# Neural-network predictions (not simulated directly)

Calculations on the (010) facet of Ni5GeAs2Ir2Pb in Pmmn with ML-RPBE yield a ΔE_ads(CO) at the RPBE level of -1.03 eV. Calculations on WRhB2 in Pnma with ML-DFT-r2SCAN yield a room-temperature resistivity of 36.7 micro-ohm cm. With ML-DFT-r2SCAN, we obtain for Zr7Ta7Cd2 in P-1 an elastic shear modulus of 38.7 GPa. Calculations on Cr(NH3)3Br3 in P21/m with ML-DFT-HSE06 yield an estimated band gap E_g of 3.86 eV.